Surrogate-model predictions for real and hypothetical materials (not simulated directly).

Calculations on melt-quenched amorphous (Al0.73La0.27)2O3 with an ML model of a learned potential yield a density of 4.1 g/cm³. Calculations on amorphous Y49Si43Al8 oxynitride with 21% N with an ML model of a learned potential yield a density of 4.1 g/cm³. Calculations on amorphous Si49Mg31Mn20 oxide with an ML model of a learned potential yield a density of 2.8 g/cm³. Calculations on melt-quenched amorphous gallium-germanium-arsenic-sulfur (9 at.% Ga, 12 at.% Ge, 42 at.% As and 37 at.% S) with an ML model of a learned potential yield a density of 3.8 g/cm³.